Approximate values from a learned model for real and hypothetical materials (not calculations).

Task: estimate the ML-r2SCAN meta-GGA result for CeP2 (P6/mmm).
Answer: interband ε2 at 0.5 eV 33.5

Task: estimate the ML-GGA-PBEsol result for AlScB4 (P6/mmm).
Answer: net magnetic moment μ 0.000 Bohr magnetons per atom

Q: What does ML-r2SCAN meta-GGA give for YAgOF2 (Cmcm) (at 300 K)?
A: The median lifetime of the phonons responsible for heat conduction is 2.93 ps.

Task: estimate the ML-r2SCAN meta-GGA result for AlKO2 (I-42d).
Answer: elastic modulus c13 58 GPa

Q: What does ML-r²SCAN+rVV10 give for Y2CaO2 (I4/mmm)?
A: The transverse wave speed cT is 2.65 km/s.

Q: What does ML-r²SCAN+rVV10 with HSE06 band edges give for the point defect As_Se in Au2Se3 (C2/m) (in the growth that favours it most) (remark: further charges may be stable)?
A: The formation energy E_f of the defect with charge +2 for a Fermi level at the top of the valence band is 1.30 eV.

Task: estimate the ML-r²SCAN+U result for InFeO(PO4) (P-1).
Answer: vibrational free energy at 100 K 78.8 meV per atom

Task: estimate the ML-r²SCAN and HSE06 result for Na3Gd(GeO3)3 (Ama2).
Answer: maximum clamped-film piezoelectric constant e31,f 0.38 C/m2